Estimates for ideal, clean interfaces

L12 CuAu3 (111)/cubic YPt3 (111) was studied in ML-estimated r2SCAN+rVV10, where its work of separation equals 3.26 J/m².

Within ML-estimated r2SCAN+rVV10, tetragonal CuAu (110)/bcc Mo (110) is found to have a work of separation of 4.06 J/m².

Within ML-estimated r2SCAN+rVV10, half-Heusler NbFeSb (110)/trigonal CaSb2O6 (10-11) is found to have a work of separation of 2.11 J/m².

monoclinic PbTi3O7 (001)/hexagonal ZnO (0001)A was studied in ML-estimated r2SCAN+rVV10, where its work of separation equals 1.2 J/m².

P-3m1 BaMg2As2(0001) on F-43m CdTe(111)B was studied in ML-estimated r2SCAN+rVV10, where its work of separation equals 0.83 J/m².

Pm-3m VTc(110) on F-43m BeS(110) was studied in ML-estimated r2SCAN+rVV10 (remark: this method failed a lab check: work of separation), where its work of separation equals 1.77 J/m².

I4/mcm Nb5Si3(100) on P-421c Pd4S(001) was studied in ML-estimated r2SCAN+rVV10, where its work of separation equals 4.91 J/m².

Within ML-estimated r2SCAN+rVV10, tetragonal PdHg (101)/cubic CaSe (100) (remark: this method failed a lab check: work of separation) is found to have a work of separation of 0.76 J/m².

Within ML-estimated r2SCAN+rVV10, tetragonal NbPd3 (101)/tetragonal Pd4S (110) is found to have a work of separation of 4.92 J/m².

Within ML-estimated r2SCAN+rVV10, hexagonal SrAg5 (0001)/tetragonal Sn (110) is found to have a work of separation of 1.66 J/m².

Si-terminated Mo3Si (110) covered by Nb (110) was studied in ML-estimated r2SCAN+rVV10 (remark: this method has passed no lab check, and failed one on pairs that react), where its work of separation equals 4.11 J/m².

Within ML-estimated r2SCAN+rVV10, monoclinic Pt6Si5 (001)/hexagonal AuSn (10-10) is found to have a work of separation of 1.84 J/m².